Surrogate-model predictions (not simulated directly).

compound  space group  case  method  remark  result
CaNi5P3  Cmcm  -  ML-DFT-r2SCAN  -  ω$_{p}$ 2.52 eV
NaSmUO$_{5}$  P2$_{1}$/c  O self-interstitial (O$_{\mathrm{i}}$), at the allowed chemical potentials that minimize its formation energy  ML-r²SCAN with HSE06 band edges  further charges may be stable  formation energy (E$_{F}$ = E$_{g}$/2) 1.92 eV